{"formula": "Sr2ScIr4Sb3", "sg": "P-4m2", "xc": "ML-r²SCAN", "states at the Fermi level [per eV per atom]": 0.410}
{"formula": "BaSrAuIr", "sg": "F-43m", "xc": "ML-r²SCAN", "states at the Fermi level [per eV per atom]": 0.211}
{"formula": "Cu7Ni3Pt3Ti6", "sg": "P4/m, No. 83", "xc": "ML-r²SCAN", "states at the Fermi level [per eV per atom]": 0.495}
{"formula": "N32Zr31", "sg": "Pm-3m, No. 221", "xc": "ML-r²SCAN", "states at the Fermi level [per eV per atom]": 0.292}
{"formula": "B29CuIr", "sg": "Imm2, No. 44", "xc": "ML-r²SCAN", "states at the Fermi level [per eV per atom]": 0.089}
{"formula": "GaLa2Mn3Pt4", "sg": "P-4m2, No. 115", "xc": "ML-r²SCAN", "states at the Fermi level [per eV per atom]": 0.556}
{"formula": "HgAs2", "sg": "C2/m", "xc": "ML-r²SCAN", "states at the Fermi level [per eV per atom]": 0.107}
{"formula": "FeSn5V6", "sg": "Immm, No. 71", "xc": "ML-r²SCAN", "states at the Fermi level [per eV per atom]": 0.484}
{"formula": "CrHfSn2", "sg": "P4/nmm, No. 129", "xc": "ML-r²SCAN", "states at the Fermi level [per eV per atom]": 0.463}
{"formula": "BiMgRh2", "sg": "P4/nmm, No. 129", "xc": "ML-r²SCAN", "states at the Fermi level [per eV per atom]": 0.450}
{"formula": "Co3Ru4Zr9", "sg": "Pmma, No. 51", "xc": "ML-r²SCAN", "states at the Fermi level [per eV per atom]": 0.507}
{"formula": "VCr3Pd12", "sg": "P4/mmm", "xc": "ML-r²SCAN", "states at the Fermi level [per eV per atom]": 1.20}
{"formula": "ordered Sr0.5Ca0.5Pr6SnP6", "sg": "Cm, No. 8", "xc": "ML-r²SCAN+rVV10", "states at the Fermi level [per eV per atom]": 0.186}
{"formula": "Bi2CaPd4", "sg": "P4_2/mnm, No. 136", "xc": "ML-r²SCAN", "states at the Fermi level [per eV per atom]": 0.434}
{"formula": "CrGa2MnRh4", "sg": "P4/mmm, No. 123", "xc": "ML-r²SCAN", "states at the Fermi level [per eV per atom]": 0.359}
{"formula": "Eu6Y3Al2Ag", "sg": "I4/mmm", "xc": "ML-r²SCAN", "states at the Fermi level [per eV per atom]": 0.93}
{"formula": "BiSe2Sn", "sg": "R-3m, No. 166", "xc": "ML-r²SCAN+rVV10", "states at the Fermi level [per eV per atom]": 0.481}
{"formula": "AlCa2Rh3Si4", "sg": "C2, No. 5", "xc": "ML-r²SCAN", "states at the Fermi level [per eV per atom]": 0.443}
{"formula": "Y2Pd3SiAl4", "sg": "P-4m2", "xc": "ML-r²SCAN", "states at the Fermi level [per eV per atom]": 0.527}
{"formula": "Ba5Nb4Si8", "sg": "P2_1/c, No. 14", "xc": "ML-r²SCAN", "states at the Fermi level [per eV per atom]": 0.458}
{"formula": "Ru2Yb", "sg": "I4/mmm, No. 139", "xc": "ML-r²SCAN", "states at the Fermi level [per eV per atom]": 1.49}
{"formula": "Ag2MgZr", "sg": "Fm-3m, No. 225", "xc": "ML-r²SCAN", "states at the Fermi level [per eV per atom]": 0.470}
{"formula": "Al2Ba3Pt7", "sg": "R-3m, No. 166", "xc": "ML-r²SCAN", "states at the Fermi level [per eV per atom]": 0.349}
{"formula": "IrY4Zn", "sg": "C2/c, No. 15", "xc": "ML-r²SCAN", "states at the Fermi level [per eV per atom]": 0.88}